Estimates for ideal, clean interfaces

Task: estimate the ML-estimated r2SCAN+rVV10 result for scandium trialuminide (110) on top of Nb2Se3(10-1).
Answer: work of separation per unit area 1.37 J/m2

Task: estimate the ML-estimated r2SCAN+rVV10 result for LaCd(110) on top of cobalt(II) fluoride (100) (remark: this method failed a lab check: work of separation).
Answer: work of separation per unit area 2.3 J/m2

Q: What does ML-estimated r2SCAN+rVV10 give for trigonal lanthanum oxide (0001) on top of cuprous oxide (111)?
A: The work of separation per unit area is 1.34 J/m2.

Task: estimate the ML-estimated r2SCAN+rVV10 result for tetragonal hafnium oxide (001) on top of cesium tellurium chloride (110).
Answer: work of separation per unit area 0.44 J/m2

Task: estimate the ML-estimated r2SCAN+rVV10 result for thorium dioxide (110) on top of silver chloride (100).
Answer: work of separation per unit area 0.96 J/m2

Q: What does ML-estimated r2SCAN+rVV10 give for iron(110) on top of lanthanum aluminate (10−14) (remark: this method failed a lab check: a work of adhesion's change between two substrates)?
A: The interface separation energy is 1.5 J/m2.

Task: estimate the ML-estimated r2SCAN+rVV10 result for Fd-3m CoCr2O4(100) on Fm-3m GeTe(100).
Answer: work of separation per unit area 1.3 J/m2

Task: estimate the ML-estimated r2SCAN+rVV10 result for P63/mmc Tb(0001) on Fm-3m Na2Se(111) (remark: this method failed a lab check: work of separation).
Answer: work of separation per unit area 0.6 J/m2

Task: estimate the ML-estimated r2SCAN+rVV10 result for AlTi4N3(0001) on top of aluminum diboride (10-11).
Answer: work of separation per unit area 4.81 J/m2

Q: What does ML-estimated r2SCAN+rVV10 give for PtAl(110) on top of dicobalt silicide (100)?
A: The work of separation per unit area is 3.99 J/m2.

Q: What does ML-estimated r2SCAN+rVV10 give for I-42m V3S(110) on P-3m1 Co2AlSi2(11-20)?
A: The work of separation per unit area is 3.07 J/m2.

Task: estimate the ML-estimated r2SCAN+rVV10 result for Pt3Sn(111) on top of C54-type titanium disilicide (001) (remark: this method has passed no lab check, and failed one on pairs that react).
Answer: interface separation energy 3.69 J/m2

Q: What does ML-estimated r2SCAN+rVV10 give for P-3m1 Zr5Te6(10-10) on P-3m1 PdTe2(0001)?
A: The work of separation per unit area is 0.8 J/m2.

Q: What does ML-estimated r2SCAN+rVV10 give for tantalum(110) on top of lithium chloride (001) (remark: this method failed a lab check: a work of adhesion's change between two substrates)?
A: The interface separation energy is 0.35 J/m2.

Q: What does ML-estimated r2SCAN+rVV10 give for Cmce Ga(111) on P6/mmm NbB2(11-20)?
A: The work of separation per unit area is 2.39 J/m2.

Task: estimate the ML-estimated r2SCAN+rVV10 result for niobium carbide (100) on top of dicalcium stannide (100) (remark: this method failed a lab check: work of separation).
Answer: work of separation per unit area 0.93 J/m2